Estimated by a model fitted to DFT

At the ML-estimated HSE06 level, Nb in interstitial configuration carrying total charge +1 in monoclinic ZrO2 shows an energy barrier for diffusion (excluding formation) of 2.68 eV.
According to estimated r2SCAN, Si migration by the interstitial mechanism in HfO2 (P21/c) (monoclinic, charge -2) has a migration barrier of 2.03 eV.
At the ML-r2SCAN level, Ar_int carrying total charge 0 in wurtzite ZnO shows an activation energy for migration of 0.84 eV.
At the surrogate HSE06 level, the Pt interstitial [+1] in Al2O3 (θ-phase) shows a migration barrier of 0.58 eV.
At the ML-estimated r2SCAN level, the +3 state of Mn in interstitial configuration in 3C-SiC shows a migration enthalpy of 3.23 eV.
At the estimated r2SCAN level, migration of interstitial arsenic in GeO2 (P42/mnm) (rutile, charge +3) shows a kinetic barrier to long-range diffusion of 1.83 eV.
According to ML-HSE06, interstitially diffusing W [+4] in tetragonal SrTiO3 has an activation energy for migration of 2.43 eV.
According to surrogate r2SCAN, Ge_N + V_N complex in TaN (P-6m2) (WC-type) has an activation energy for migration of 5.07 eV.
According to ML-HSE06, the -2 state of Mg-site Sr with an adjacent Mg vacancy in rock-salt MgO has a migration barrier of 2.54 eV.
According to ML-estimated r2SCAN, diffusing Pd interstitials in the +1 charge state in Sc2O3 (bixbyite) has a migration barrier of 1.28 eV.
According to surrogate HSE06, migration of interstitial Ru in TiO2 (I41/amd) (anatase, charge +1) has an activation energy for migration of 1.3 eV.
According to ML-estimated HSE06, vacancy-assisted Nb on La sites (with V_La) in charge state -1 in hexagonal La2O3 has a long-range migration barrier of 2 eV.